crystal, symmetry, method, remark, highest phonon wavenumber at q = 0 (without LO–TO splitting) [1/cm]
NbPt3, Pmmn, ML-r2SCAN, without LO-TO splitting, 193
GaCoWO6, "P42nm, tetragonal", ML-r2SCAN+U, without LO-TO splitting, 885
LaAlTe2S, "P21/m, monoclinic", ML-r2SCAN, without LO-TO splitting, 448
CuZn2F5, "Cm, monoclinic", ML-r2SCAN, without LO-TO splitting, 501
CsClO4, "Pnma, orthorhombic", ML-r2SCAN, without LO-TO splitting, 1183
In2Al2Si3O10·2H2O, "Fdd2, orthorhombic", ML-r2SCAN, without LO-TO splitting, 3660
SrAg2GeSe2S2, "C2, monoclinic", ML-r2SCAN+rVV10, without LO-TO splitting, 383
Sr3HfSn2O9, "P-3m1, trigonal", ML-r2SCAN, without LO-TO splitting, 837
BaCaAlTaO6, "F-43m, cubic", ML-r2SCAN+U, without LO-TO splitting, 860
BiCoRuO6, "P312, trigonal", ML-r2SCAN+U, without LO-TO splitting, 658
TiPtWO6, "Pc, monoclinic", ML-r2SCAN, without LO-TO splitting, 858
Al11O15N, "P1, triclinic", ML-r2SCANh, without LO-TO splitting, 920